Neural-network predictions for real and hypothetical materials:

[ML-r²SCAN+rVV10] Y6Bi4Ru2Rh intermetallic in P2_1/m, monoclinic: formation energy = -0.76 eV per atom